| Compound | Space group | Case | Method | Remark | Result |
|---|---|---|---|---|---|
| tetragonal AuFe4Gd2 | P42/mnm | - | ML-r2SCAN | - | plasmonic quality −ε1/ε2 at 633 nm 0.07 |
| triclinic Se2B7 | P-1 | - | ML-r2SCAN+rVV10 | - | hole density of states mass 2.05 m_e |
| monoclinic ZrZnMnSnO6 | C2 | - | ML-r2SCAN+U and HSE06 | - | ionic permittivity 13.2 |
| tetragonal FeCoGe2 | I4/mmm | - | ML-r2SCAN | - | mean interband ε2 from 800 to 2500 nm 33.4 |
| MgNb2(P2O7)3 | P21/c | - | ML-HSE06 | - | estimated least direct gap with spin-orbit coupling 4.52 eV |
| triclinic Eu3Pu5Th2Se15 | P-1 | - | ML-r2SCAN | - | net moment 1.662 μB per atom |
| Ag7Pb6F31 | R-3 | - | ML-r2SCAN shifted to the HSE06 gap | - | Abbe number 8.8 |
| rhombohedral LiTaF6 | R-3 | S(F) defect | ML-r2SCAN with HSE06 band edges | further charges may be stable | transition level below conduction band (+1/0) 4.54 eV |
| triclinic RbSm(SeO3)Cl2 | P-1 | - | ML-r2SCAN shifted to the HSE06 gap | - | Abbe number 43.2 |
| orthorhombic BaCaFeF6 | P212121 | - | ML-r2SCAN+U | - | lead of parallel spins over the best other order -1 meV per magnetic atom |
| cubic MnPt | Pm-3m | - | ML-r2SCAN | - | reflectance (633 nm) 61.9 % |
| hexagonal BaAl6Ag4 | P-6m2 | - | ML-r2SCAN | - | states at Fermi level 0.296 per eV per atom |
| monoclinic La6Sb2S | C2/m | - | ML-r2SCAN+rVV10 | - | interband ε2 (0.5 eV) 61 |
| I-4 Cu2ZnSnSe4(100) on Fd-3m Si(100) | - | - | ML-r2SCAN+rVV10 with HSE06 band edges | - | conduction offset (film less substrate) -0.36 eV |
| Ti4N | Pm-3m | - | ML-r2SCAN | - | interband ε2 (0.75 eV) 37.2 |
| monoclinic Sr6SnS2Br3 | P21/m | - | ML-r2SCAN+rVV10 | - | estimated band gap with spin-orbit coupling 0.01 eV |